The following values are all machine-learning estimates of the named functional's results, rather than calculations or measurements. Some random noise has been added.

Estimated dopant segregation energy (best interface site relative to the semiconductor interior, negative if the interface is preferred) for the Na_i defect placed at the PdGe (MnP type)-on-Ge(111) interface (remark: an idealized interface) (ML-r²SCAN): -1.6 eV.
Entry for an interstitial Co atom added to a vacant site bordered by four B in substitutional positions in Ge: ML-HSE06 neutral-interstitial binding energy = 2.5 eV.
For Sn occupying one Ge site at the junction of Au and Ge(001) (remark: an idealized interface), the ML-r²SCAN interface segregation energy (referenced to the dopant inside the semiconductor, negative if the best interface site attracts it) is -0.1 eV.
If you need the bulk-to-interface transfer energy (dopant energy at the best interface site minus that in the semiconductor) for Be substituting for Si at the interface of Nb3Pt on Si(001) (remark: an idealized interface), ML-r²SCAN gives about -1.85 eV.
Within ML-HSE06, the binding energy Eb (neutral pair from neutral constituents, > 0 is attractive) for Ga-site Pd neighboring P-site Se (Pd_Ga–Se_P) in 3C-gallium(III) phosphide comes to 0.94 eV.
The entry for As on Se's site next to interstitial N in zinc-blende ZnSe (F-43m) records the ML-HSE06 binding energy (positive if they attract) (between neutral defects) as about 2.0 eV.
The ML-r²SCAN result for the interfacial segregation energy of Fe at an interstitial site at the plane of contact between LaZn4 (relaxed from COD 2018489) and Si(001) (remark: an idealized interface) is about -2.21 eV.
Modelling Zn on a host lattice site where Sc meets Ge(111) (remark: an idealized interface) with ML-r²SCAN, one finds that the minimum segregation energy (interface minus semiconductor interior, at the most favourable site) is -0.85 eV.
The ML-r²SCAN prediction for the relaxed separation work (lower of the values for leaving the impurity on the film or on the substrate) of the Cd(0001)/Al2O3(100) (β-gallia type) stack with 8.2 atoms/nm² of Cr between the layers (remark: not checked against measurements) is 0.4 J m-2.
Estimated binding energy (> 0 is attractive) for neutral pair from neutral constituents for the C-F pair (C(O)–F(O)) in cuprite (red copper oxide) (ML-HSE06): 2.3 eV.
Based on ML-HSE06, the Eb (> 0 is attractive) for neutral pair from neutral constituents for the V_{Si}–Zr_{i} complex in Si is estimated at 3.11 eV.
For elemental silicon-I containing an extra Cu atom between lattice sites attached to a complex of one vacancy and one P on adjoining lattice sites, ML-HSE06 gives the attachment energy (one extra neutral interstitial joining a neutral cluster, positive if bound) as 4.2 eV.
Using ML-r2SCAN+rVV10, we find that the separation energy per unit area (after relaxation, impurity kept on the side that minimizes the energy) for an interface holding 1 ML of S between Ag(001) and Fe2P-structured Pd2Si(11-21) (remark: this method has passed no lab check, and failed one on pairs that react) is about 1.4 J m-2.
The ML-HSE06 result for the pair binding energy (energy released on pairing) for neutral pair from neutral constituents of phosphorus-site fluorine neighboring a lithium interstitial defect in GaP is about 1.1 eV.
Q: What is the ML-r²SCAN work of separation for the Sb(0001)/TiSi2(111) (C54 type) boundary decorated with 1.29 ML of F (remark: not checked against measurements)? A: about 0.1 J m-2.
